Learned estimates of DFT results for real and hypothetical materials (not simulated directly):

Within ML-r2SCAN, RbNiF3 (R3c) is found to have a static dielectric constant of 5.9. Within ML-r2SCAN, Na2Te2S3Cl2O3 (I4/mmm) is found to have a static dielectric constant of 26. BaLa2RhO6 (P2_1/c) was studied in ML-PBEsol+U, where its static dielectric constant equals 25. SrMnSO6 (P312) was studied in ML-r²SCAN+U and PBEsol+U, where its static dielectric constant equals 12. Within ML-r²SCAN+U, with HSE06's ε∞, CsFeCr2O8 (P-3) is found to have a static dielectric constant of 9. lithium titanyl arsenate (P2_1/c) was studied in ML-r2SCAN, where its static dielectric constant equals 16. Within ML-r2SCAN, Ba4YRu3O12 (P-1) is found to have a static dielectric constant of 27. Within ML-r²SCAN, with HSE06's ε∞, Ti3Mn7Nb2O21 (P-1) is found to have a static dielectric constant of 29. Within ML-r²SCAN+rVV10, CsSr2Br5 (P2_1/m) is found to have a static dielectric constant of 7. Within ML-r2SCAN, K6MgCl8 (I4/mmm) is found to have a static dielectric constant of 5.4. Dy2MnO4 (Cmce) was studied in ML-r2SCAN, where its static dielectric constant equals 25. Within ML-r2SCAN, CrGeSbO6 (P42nm) is found to have a static dielectric constant of 11.